Neural-network predictions

With ML-r2SCAN, we obtain for RbAs2S3 (P-3m1) an electron mass (in the ab plane) of 0.6 m_e. With ML-r2SCAN, we obtain for KBrF$_2$ (P6$_3$/mmc) an electron mass (in the ab plane) of 1.6 m_e. With ML-r²SCAN+rVV10, we obtain for K$_2$YNaCl$_6$ (R3) an electron mass (in the ab plane) of 7 m_e. With ML-r2SCAN, we obtain for BaTa2O3(AsO4)2 (R-3m) an electron mass (in the ab plane) of 0.5 m_e. Calculations on Rb$_2$TiSnS$_4$ (I-4) with ML-r²SCAN+rVV10 yield an electron mass (in the ab plane) of 1.9 m_e. With ML-r2SCAN, we obtain for HgZrTeO$_6$ (P-31c) an electron mass (in the ab plane) of 0.3 m_e. With ML-r2SCAN, we obtain for Si$_2$GeC$_3$ (P3m1) an electron mass (in the ab plane) of 0.3 m_e. Calculations on Ba24Bi15SbO64 (R3m) with ML-r2SCAN yield an electron mass (in the ab plane) of 0.7 m_e. With ML-r2SCAN, we obtain for LiCe$_5$S$_8$ (I-4) an electron mass (in the ab plane) of 15 m_e. With ML-r2SCAN, we obtain for Li$_2$AcLaO$_6$ (R-3) an electron mass (in the ab plane) of 2.1 m_e. Calculations on K$_4$ZrSn$_2$Ge$_3$O$_{13}$ (P6$_3$/m) with ML-r2SCAN yield an electron mass (in the ab plane) of 0.6 m_e. With ML-r2SCAN, we obtain for CsV2SbO8 (P-3) an electron mass (in the ab plane) of 2.2 m_e. With ML-r²SCAN+rVV10, we obtain for Cd$_2$HgZnSe$_4$ (I-42m) an electron mass (in the ab plane) of 0.08 m_e. With ML-r2SCAN, we obtain for NaSb$_2$RhO$_6$ (R3) an electron mass (in the ab plane) of 0.7 m_e. Calculations on CsAgPb2Cl6 (R-3) with ML-r2SCAN yield an electron mass (in the ab plane) of 0.9 m_e. With ML-r²SCAN+U, we obtain for rhombohedral NaIn₂UCl₆ (R3, rhombohedral) an electron mass (in the ab plane) of 2.4 m_e. With ML-r2SCAN, we obtain for BaCaW$_2$O$_8$ (I-4m2) an electron mass (in the ab plane) of 1.1 m_e. With ML-r2SCAN, we obtain for Rb$_2$Sn$_2$Si$_2$O$_7$ (P-3m1) an electron mass (in the ab plane) of 0.5 m_e. With ML-r²SCAN+U, we obtain for KBaUO$_4$ (I4mm) an electron mass (in the ab plane) of 2.1 m_e. Calculations on SrThN$_2$ (P6$_3$/mmc) with ML-r2SCAN yield an electron mass (in the ab plane) of 0.5 m_e. With ML-r2SCAN, we obtain for layered hexagonal MgMoN$_2$ an electron mass (in the ab plane) of 0.7 m_e. With ML-r2SCAN, we obtain for SrZn(TeO4)2 (R-3) an electron mass (in the ab plane) of 0.4 m_e. With ML-r²SCAN+rVV10, we obtain for RbBaPH (P3m1) an electron mass (in the ab plane) of 0.8 m_e. With ML-r²SCAN+rVV10, we obtain for Ag2MnSnSe4 (I-42m) an electron mass (in the ab plane) of 0.11 m_e. Calculations on rhombohedral NaRb₂UBr₆ (R3, rhombohedral) with ML-r²SCAN+U yield an electron mass (in the ab plane) of 5 m_e. With ML-r2SCAN, we obtain for FrV2AsO8 (P-3) an electron mass (in the ab plane) of 2.3 m_e. With ML-r²SCAN+U, we obtain for Co$_2$MgO$_4$ (P4$_1$22) an electron mass (in the ab plane) of 1.9 m_e. With ML-r²SCAN+U, we obtain for Cd$_3$B$_7$O$_{13}$I (R3c) an electron mass (in the ab plane) of 0.5 m_e. Calculations on Ba$_4$Cr$_2$VS$_9$ (P321) with ML-r2SCAN yield an electron mass (in the ab plane) of 14 m_e. With ML-r²SCAN+U+rVV10, we obtain for RbGeVBr$_6$ (P312) an electron mass (in the ab plane) of 6 m_e. Calculations on BaCa2BN3 (P4/mmm) with ML-r2SCAN yield an electron mass (in the ab plane) of 0.5 m_e. Calculations on CsRbSn$_2$Bi$_2$ (P3m1) with ML-r²SCAN+rVV10 yield an electron mass (in the ab plane) of 0.13 m_e.